| compound | symmetry | functional | wavelength (dip in reflectance) [nm] |
|---|---|---|---|
| tetragonal Y2Hf6VIn3Rh6 | P-4m2 | ML-r²SCAN | 533 |